Provenance: each value below was estimated by a machine-learned model emulating the named method, and none was calculated or measured. Some random noise has been added.

The ML-r²SCAN+rVV10 prediction for the interfacial work of separation of Sb(0001) on Nb-ended NbB₂(0001) with 6.5e14 Cl atoms per square centimetre where the two meet (remark: this method has passed no lab check, and failed one on pairs that react) is about 0.5 J m⁻².
The ML-r2SCAN meta-GGA result for the interfacial segregation energy (energy at the preferred interface site, taking the semiconductor interior as zero) of interstitial Hf at the SiGe(110) face beneath a layer of RhSi (remark: an idealized interface) is -2.7 eV.
Note that the ML-HSE06 hybrid DFT pairing energy for neutral pair from neutral constituents (positive if bound) for a substitutional beryllium impurity at the gallium site neighboring aluminum at an interstitial site (Be_Ga–Al_i) in zinc-blende gallium monophosphide (F-43m) is 2.66 eV.
The relaxed work of separation (impurity left on the energetically preferred surface) for Al(111) on MoSi₂(001) with 9.8 F atoms per square nanometre between them (remark: not checked against measurements), according to ML-r2SCAN meta-GGA, is 0.5 J m⁻².
The table lists the ML-r2SCAN meta-GGA segregation energy per dopant atom for interstitial Pt at the HfSn/SiGe(110) interface (remark: an idealized interface) as -2.9 eV.
Evaluating the best-site segregation energy (interface minus semiconductor interior) for an interface between Bi and Si(001) containing one Al atom in an interstitial position (remark: an idealized interface) with ML-r2SCAN meta-GGA gives -1.1 eV.
The ML-HSE06 hybrid DFT data give the binding energy of the complex (energy cost of separating the pair) for neutral pair from neutral constituents for a defect pair of a Pd interstitial and a Sb vacancy in zinc-blende GaSb (F-43m) as 2.5 eV.
In the ML-HSE06 hybrid DFT description of the Cr-S pair (Cr(i)–S(i)) in beta-gallium oxide (#12), the binding energy of the complex for neutral pair from neutral constituents (isolated defects minus complex) is about 3.42 eV.
As for the Ti₃Pt₅/Si(110) heterointerface hosting a single S atom replacing Si (remark: an idealized interface), the segregation energy per atom (most stable interface position minus a position inside the semiconductor) with ML-r2SCAN meta-GGA comes out at -2.6 eV.
ML-HSE06 hybrid DFT | B_i-Zn_Ce in ceria (CeO2) | binding energy of the complex (neutral pair from neutral constituents, energy released on pairing) | 5.0 eV
For a complex of chromium at an interstitial site and iron at an interstitial site in zinc-blende Si0.5Ge0.5 (F-43m, no. 216, alloy in an ordered configuration), the Eb (neutral pair from neutral constituents, positive = bound) expected from ML-HSE06 hybrid DFT is 1.05 eV.
In the case of the Ag_i defect at an interface site in the NbB₂/Ge(001) stack (remark: an idealized interface), the interface segregation energy from ML-r2SCAN meta-GGA is -1.8 eV.
